Machine-learning estimates, not calculations

formula  space group  case  method  remark  result
InGaZnO4  P2/m  Fe on the Ga site next to Fe in place of one In atom, an ordered alloy  estimated HSE06  -  complex binding energy for total charge -1 0.11 eV
diamond (C)  -  extra, interstitial F atom beside O on the C site  ML-HSE06  shallow levels aren't counted  transition level above valence band (-1/-2) 5.24 eV